Surrogate-model predictions for known or invented materials (not calculations)

* rhombohedral Al₆BeGe₂O₁₄ (R3c), (11-26) face, from the bulk band edges: ML-HSE06 ionization potential 8.73 eV
* monoclinic NiTe₄Ir₃ (P2₁): ML-r2SCAN intrinsic resistivity at 300 K 53 μΩ cm